Estimates, from a fitted model

For each compound: ML-estimated coefficient of thermal expansion [10⁻⁶/K]; ML-estimated average atomic volume [Å³]; ML-estimated bulk modulus K [gigapascals]; ML-estimated formation enthalpy per atom [eV/atom]
ScP$_3$N$_6$ 5.8, 10.63, 152, -0.94
K3Cl20 [Cmmm] 45.4, 28.7, 8.1, -0.65
AsF$_3$ 36.2, 16.48, 9.1, -2.19
Zn0.31Cu0.69Bi2O4 10.6, 14.77, 67, -1.24
Ca$_{0.997}$Sr$_{0.003}$SiO$_3$ 10.5, 13.21, 96, -3.40
Ga$_6$P [R$\bar{3}$m] 14.9, 20.4, 60, -0.13
Hf$_{0.75}$Ta$_{0.25}$C$_{0.98}$ 7.5, 12.17, 266, -1.06
Al$_6$P 14.0, 18.20, 81, -0.14
SnIn$_6$Te$_{10}$ 13.1, 34.9, 25.1, -0.39
Zn0.2Cu1.8 16.3, 12.01, 136, -0.04
ScCu$_3$ 15.7, 14.01, 109, -0.22
BaLiBF$_6$ 21.9, 12.83, 44.4, -3.60
Ho$_{1.97}$Ni$_{0.03}$O$_3$ 8.5, 14.72, 153, -3.89
Cu$_{0.06}$Ni$_{0.94}$O 11.1, 9.11, 184, -1.23
Na$_2$MgGe 28.8, 24.9, 30.0, -0.27